These notes report only estimates from a machine-learned model of what the named methods would give, not calculations or measurements. Some random noise has been added.

If ML-estimated HSE06 is used for a vacancy of As next to Ni on Ga's site in zinc-blende GaAs (F-43m), the resulting E<sub>bind</sub> (positive if bound) for neutral defects is 1.2 eV.
For H on N's site next to interstitial Co in BN (F-43m), ML-estimated HSE06 gives the binding energy (positive if they attract) (between neutral defects) as 7.34 eV.
The ML-estimated HSE06 data give the E_b (positive if bound) for neutral defects for a pair made of an interstitial Ru atom and Si substituting for O in cubic scandium(III) oxide (#206) as 4.3 eV.
For the association energy (neutral defects, isolated defects minus complex) of the complex formed by Bi incorporated on the C sublattice and N incorporated on the C sublattice in 4H-SiC (P6_3mc, No. 186), ML-estimated HSE06 yields 1.3 eV.
In this work, the defect-pair binding energy for a complex of the P_W substitutional defect and a single sodium adatom at nearest-neighbour separation in single-layer WS2 (remark: all defects neutral) at the ML-estimated HSE06 level is 2.2 eV.
With the ML-estimated HSE06 functional, the E_bind for neutral pair from neutral constituents (positive = bound) for Cl on Se's site next to Sc on W's site in 2H-WSe2 (P63/mmc) works out to 1.8 eV.
We report the ML-estimated HSE06 pairing energy (neutral pair from neutral constituents, positive = bound) for a pair made of interstitial zinc and interstitial sulfur (Znᵢ–Sᵢ) in corundum (alumina) as 3.8 eV.
As for a complex of an added titanium atom on top of the layer and indium substituting for W at nearest-neighbour separation in single-layer WS2 (remark: all defects neutral), the defect-defect binding energy with ML-estimated HSE06 comes out at 2.47 eV.
For a ruthenium–vacancy defect pair (Ruᵢ–V_Sb) in GaSb-I, the E_bind (neutral defects, energy released on pairing) at the ML-estimated HSE06 level of theory is about 2.47 eV.
Using ML-estimated HSE06, we find that the complex binding energy (> 0 is attractive) for neutral defects for the O_N–Ta_i complex in GaN is about 0.25 eV.
Using ML-estimated HSE06, we find that the binding energy of the complex for neutral defects (energy cost of separating the pair) for a vacancy of Ge next to interstitial Cu in rutile GeO2 (P42/mnm) is 8.85 eV.
This section concerns a defect pair of a vanadium-for-indium substitution and an arsenic-for-indium substitution in zinc blende InP (F-43m, no. 216), whose binding energy Eb for neutral pair from neutral constituents (positive means attraction) in ML-estimated HSE06 is 0.6 eV.
